Properties predicted by machine learning for real and hypothetical materials:

## Fe(100)/GdVO$_{4}$(100) interface
ML-r2SCAN+rVV10 results
interface dipole: -0.8 eV

## SrGeTeO$_{6}$(11$\bar{2}$0)/LiAlGe(110) interface, fit 2
ML-r2SCAN+rVV10 results
interface dipole: 1.0 eV

## ZrCoBi(110)/Ag$_{2}$O$_{3}$(010) interface
ML-r2SCAN+rVV10 results
interface dipole: -2.1 eV

## Ibam SiS2(100) on Fd-3m Si(110), fit 2
ML-r2SCAN+rVV10 results
interface dipole: -0.4 eV

## F-43m AlP(100) on Pm-3m SrTiO3(100), fit 2
ML-r2SCAN+rVV10 results
interface dipole: 1.4 eV

## TiC(100)/CaTe(100) interface
ML-r2SCAN+rVV10 results
interface dipole: 0.5 eV

## RuTe$_{2}$(100)/WSe$_{2}$(0001) interface
ML-r2SCAN+rVV10 results
interface dipole: 0.1 eV

## Mg$_{2}$Ge(111)/Ba$_{2}$Bi$_{2}$O$_{5}$(10$\bar{1}$) interface
ML-r2SCAN+rVV10 results
interface dipole: 1.4 eV

## hexagonal MoS$_{2}$(0001)/CaAl$_{4}$O$_{7}$(110) interface
ML-r2SCAN+rVV10 results
interface dipole: -0.3 eV

## TiW(110) [bcc (110)]/Li$_{2}$Te(111) interface
ML-r2SCAN+rVV10 results
interface dipole: 2.4 eV

## hexagonal BN(0001)/Mg$_{2}$NF(100) interface
ML-r2SCAN+rVV10 results
interface dipole: -0.3 eV

## R-3m NaHF2(11-20) on Pm-3m BaSnO3(110)
ML-r2SCAN+rVV10 results
interface dipole: -1.2 eV